Wherever a method is named below, the value is a machine-learned estimate of what it would give, not a calculation or measurement. Some random noise has been added.

As for substitutional Se placed at the Pt2Sn3-on-Si(001) interface (remark: an idealized interface), the bulk-to-interface segregation energy with surrogate r2SCAN comes out at -1.8 eV.
The surrogate HSE06 number for the pairwise binding energy of SiGe containing an interstitial O atom and substitutional La on the Si site as nearest neighbours (remark: all defects neutral) is 1.2 eV.
For a system consisting of the vacancy-centred Sb2V cluster in germanium with interstitial Pd attached, the surrogate HSE06 trapping energy (energy released when the neutral cluster binds one more neutral interstitial) is 2.22 eV.
For a system consisting of a defect pair in germanium with Hf occupying one Ge site next to a single F atom replacing Ge, the surrogate HSE06 pair binding strength (energy by which the neutral pair lies below its separate neutral constituents) is 2.70 eV.
The entry for an interstitial Ni atom with a single C atom replacing P as its nearest neighbour in InP (remark: all defects neutral) records the surrogate HSE06 pairwise binding energy as about 1.0 eV.
Entry for W(110) on SrO-ended SrTiO3(001) (cubic perovskite structure) with 4.9e14 Mg atoms per square centimetre between them (remark: not checked against measurements): surrogate r2SCAN relaxed separation work = 1.2 J/m2.
Surrogate r2SCAN puts the best-site segregation energy for an interstitial Ti atom at the boundary between Ge(111) and a film of Gd5Si3 (remark: an idealized interface) at -3.64 eV.
For the 1NN complex of one As atom in place of a host O atom with Pd occupying one Ce site in CeO2, the defect binding energy (pair and separate parts all uncharged, positive means bound) at the surrogate HSE06 level of theory is about 3.67 eV.
The surrogate HSE06 data give the neutral-pair binding energy for As on a host lattice site and Re on a host lattice site side by side in Si as 1.50 eV.
With the surrogate r2SCAN+rVV10 functional, the relaxed separation work (lower of the values for leaving the impurity on the film or on the substrate) for an overlayer of Sb(0001) on fluorite-type CoSi2(110) with 4.2e14 atoms/cm² of H at the buried interface (remark: this method has passed no lab check, and failed one on pairs that react) works out to 1.1 J/m².
The short answer is that the surrogate r2SCAN relaxed work of separation for the Al(111)/Hf-ended HfB2(0001) (aluminium diboride structure) interface after the addition of Cr at 3.4 atoms per nm² (remark: not checked against measurements) is about 3.3 J/m2.
Question: For the CuZn(110)/fluorite-type CoSi2(111) interface after the addition of C at 12.3 atoms per nm² (remark: not checked against measurements), what is the relaxed work of adhesion in surrogate r2SCAN? Answer: 1.1 J/m2.
Surrogate r2SCAN puts the separation energy per unit area (after relaxation, impurity kept on the side that minimizes the energy) for the Ag(111)/TiN(110) (rock salt structure) interface after the addition of 4.0e14 H atoms per square centimetre (remark: not checked against measurements) at 1.36 J/m².
The value we adopt for the surrogate HSE06 defect binding energy (pair and separate parts all uncharged, positive means bound) of a single N interstitial adjacent to a vacancy left by a missing Si atom in SiGe is about 2.2 eV.
Based on surrogate r2SCAN, the dopant segregation energy (positive if the dopant prefers the semiconductor interior to every interface site) for a single In atom replacing Si at the interface of amorphous Si0.9Ge0.1O2 on Si(001) (remark: an idealized interface; a learned potential made the glass) is estimated at about -0.8 eV.
The surrogate HSE06 number for the neutral-state binding energy of substitutional Ti adjacent to Te on a host lattice site in germanium is 1.5 eV.
